Surrogate-model predictions

[surrogate r²SCAN+rVV10] tetragonal In(110)/cubic Tl2PtCl6(110) (remark: this method failed a lab check: work of separation): ideal work of separation = 0.5 J m-2
[surrogate r²SCAN+rVV10] rhombohedral PdCoO2(01-12)/monoclinic Nb6C5(11-1): ideal work of separation = 2.9 J m-2
[surrogate r²SCAN+rVV10] hexagonal Ti2GaN(10-11)/cubic InTe(100): ideal work of separation = 1.5 J m-2
[surrogate r²SCAN+rVV10] orthorhombic CrB(111)/cubic BaSnO3(100) (remark: this method failed a lab check: work of separation): ideal work of separation = 1.7 J m-2
[surrogate r²SCAN+rVV10] cubic GaAs(110)/tetragonal BaCu2O2(100): ideal work of separation = 0.7 J m-2
[surrogate r²SCAN+rVV10] hexagonal CoSn(10-10)/cubic TiC(100): ideal work of separation = 2.2 J m-2
[surrogate r²SCAN+rVV10] orthorhombic Zr2Se(010)/hexagonal Nd(0001): ideal work of separation = 2.3 J m-2
[surrogate r²SCAN+rVV10] cubic TbZn(100)/SiO2(001) [I-42d] (remark: this method failed a lab check: work of separation): ideal work of separation = 3.4 J m-2